Ni(C₄H₄N₂)(SCN) in P2₁ by ML-HSE06 -> electronic part of the polarisability (α_el) 18.0 Å³ per formula unit
SrIn2O4 in Fd-3m by ML-r²SCAN -> electronic part of the polarisability (α_el) 12.0 Å³ per formula unit
CoRh2Se4 in Fd-3m by ML-HSE06 -> electronic part of the polarisability (α_el) 27.0 Å³ per formula unit
CaSr₃Sb₂O₉ in C2/c by ML-r2SCAN+U and HSE06 -> electronic part of the polarisability (α_el) 22.8 Å³ per formula unit